amorphous Al47Si28Y20Ti5 oxide
functional: ML-r²SCAN
remark: a learned potential made the glass
estimated band gap (tail states included): 3.56 eV

Na3Mo(PO4)2 [P-3m1]
functional: ML-r2SCAN+U
remark: without LO-TO splitting
top zone-centre optical mode: 1191 cm-1

barium platinum zirconium oxide Ba3Pt2ZrO9 [P63/mmc]
functional: ML-r2SCAN+U
bulk modulus K: 137 GPa

β-Al0.5In0.5GaO3/β-Al1.25In0.5Ga0.25O3 on β-Al0.5Ga1.5O3(001)
functional: an ML model of a dielectric-dependent hybrid + spin-orbit coupling
remark: this method failed a lab check
valence-band edge of β-Al0.5In0.5GaO3 above that of β-Al1.25In0.5Ga0.25O3: 0.34 eV

LiCu4As2 [R-3m], (02-21) surface
functional: ML-r²SCAN
work function: 4.44 eV

Ti2Ta2C2Bi [P63/mmc], interchange of one C atom and one Bi atom, charge: 0
functional: ML-r²SCAN
formation energy of a close antisite pair: 4.51 eV

NiAs2/InAlP2(001) stack
functional: ML-r²SCAN
interfacial energy: 0.90 J/m²

Pu2PSe2 [R-3m], (0001) surface
functional: ML-r2SCAN+rVV10
work function: 5.95 eV

sodium orthotantalate(100) surface [C2/m]
functional: ML-r²SCAN
surface energy: 0.68 J/m²

ZrNiAl4 [Cmcm]
functional: ML-r²SCAN
free-carrier plasma frequency: 3.67 eV

V4Zn2GaMoO11 [P21/c]
functional: ML-r²SCAN
shear modulus μ: 68 GPa

NaH2Cl3 [P21/m]
functional: ML-HSE06
ε_inf: 2.39